Machine-learning estimates, not calculations

Pm-3m Pd3Sn(110) on C2/m Pt3Si(11-1) / ML-predicted r2SCAN+rVV10 / work of separation (WoS) 3.23 J/m2